Estimated by a model fitted to DFT

Y(0001) on Ti5Si3(10−10) (Mn5Si3 structure) by ML-predicted r2SCAN+rVV10 (remark: this method has passed no lab check, and failed one on pairs that react) -> work of separation 3.1 J/m²
Nb₃Au(100)/TbMg(100) interface by ML-predicted r2SCAN+rVV10 -> work of separation 3.4 J/m²
TbAs(100)/PbZrO₃(001) interface by ML-predicted r2SCAN+rVV10 (remark: this method failed a lab check: work of separation) -> work of separation 1.7 J/m²
Ti₃InN(111)/NiTiO₃(0001) interface by ML-predicted r2SCAN+rVV10 (remark: this method failed a lab check: work of separation) -> work of separation 2.7 J/m²
InAs(110)/RbBr(110) interface by ML-predicted r2SCAN+rVV10 -> work of separation 0.2 J/m²
HoRh(100)/Ti₅Se₄(110) interface by ML-predicted r2SCAN+rVV10 -> work of separation 2.4 J/m²
Co(0001) on Sr-ended SrMoO3(001) (cubic perovskite structure) by ML-predicted r2SCAN+rVV10 (remark: this method has passed no lab check, and failed one on pairs that react) -> work of separation 1.4 J/m²
Nb₅Te₄(110)/MgI₂(0001) interface by ML-predicted r2SCAN+rVV10 (remark: this method failed a lab check: work of separation) -> work of separation 0.2 J/m²